Surrogate-model predictions

{"formula": "Pnnm CuSe2(001)/I4/m CsAgO(100) interface", "xc": "ML-r²SCAN+rVV10", "remark": "this method failed a lab check: work of separation", "interface separation energy [J/m^2]": 0.53}
{"formula": "P63/mmc Co(0001) on P63/mmc Ti2AlN(0001)", "xc": "ML-r²SCAN+rVV10", "interface separation energy [J/m^2]": 5.23}
{"formula": "P-6m2 NbN(10-10)/Pm-3m ScPd3(100) interface", "xc": "ML-r²SCAN+rVV10", "interface separation energy [J/m^2]": 3.13}
{"formula": "R-3 CaSnO3(0001) on Fd-3m Si(110)", "xc": "ML-r²SCAN+rVV10", "interface separation energy [J/m^2]": 0.45}
{"formula": "Fd-3m Ge(110)/R-3 ZnSnF6(01-12) interface", "xc": "ML-r²SCAN+rVV10", "interface separation energy [J/m^2]": 0.59}
{"formula": "Pm-3m NdCd(111)/P6_3/mmc WS2(0001) interface", "xc": "ML-r²SCAN+rVV10", "remark": "this method failed a lab check: work of separation", "interface separation energy [J/m^2]": 1.31}
{"formula": "Cmcm Pd3Te2(110)/P6_3/mmc Ti2AlN(0001) interface", "xc": "ML-r²SCAN+rVV10", "interface separation energy [J/m^2]": 4.04}
{"formula": "P4/mmm MnPt(101) on I4/mmm TiH2(101)", "xc": "ML-r²SCAN+rVV10", "interface separation energy [J/m^2]": 2.72}
{"formula": "P6/mmm LaCu2(0001)/R-3 ScCl3(0001) interface", "xc": "ML-r²SCAN+rVV10", "remark": "this method failed a lab check: work of separation", "interface separation energy [J/m^2]": 0.6}
{"formula": "Pnma Pt3Ge2(001)/R-3 SbI3(0001) interface", "xc": "ML-r²SCAN+rVV10", "remark": "this method failed a lab check: work of separation", "interface separation energy [J/m^2]": 0.36}
{"formula": "Fm-3m HfN(100)/I4_1/amd Sn(110) interface", "xc": "ML-r²SCAN+rVV10", "interface separation energy [J/m^2]": 1.52}
{"formula": "P6/mmm HfB2(11-20)/P6_3mc AlN(11-20) interface", "xc": "ML-r²SCAN+rVV10", "remark": "this method failed a lab check: work of separation", "interface separation energy [J/m^2]": 2.48}
{"formula": "Im-3m Nb(110) on Pnnm RuP2(010)", "xc": "ML-r²SCAN+rVV10", "remark": "this method failed a lab check: work of separation", "interface separation energy [J/m^2]": 3.91}
{"formula": "P6_3/mmc Zr2InN(0001)/Fm-3m PbS(100) interface", "xc": "ML-r²SCAN+rVV10", "remark": "this method failed a lab check: work of separation", "interface separation energy [J/m^2]": 3.23}
{"formula": "Pm-3m ThRh3(100)/Fd-3m YIr2(100) interface", "xc": "ML-r²SCAN+rVV10", "interface separation energy [J/m^2]": 4.41}
{"formula": "Pm-3m Ti3AlC(100)/I4/mmm WSi2(001) interface", "xc": "ML-r²SCAN+rVV10", "interface separation energy [J/m^2]": 3.65}